# Values estimated by a neural network (not simulated directly)

Ge2B (space group #62) by ML-r²SCAN -> plasmonic quality −ε1/ε2 at 633 nm 0.0
La-Nd-Co-Au compound La3Nd3Co13Au (space group #140) by ML-r²SCAN (remark: 4f moments left out) -> log moment slope with log volume 0.8
iron cobalt vanadium silicide (Fe2Co4VSi) (space group #146) by ML-r²SCAN -> transverse sound speed 3.7 km/s
rubidium iron bromide (Rb3Fe2Br9) (space group #194) by ML-r2SCAN+U+rVV10 and HSE06 -> reflectance below the gap 0.10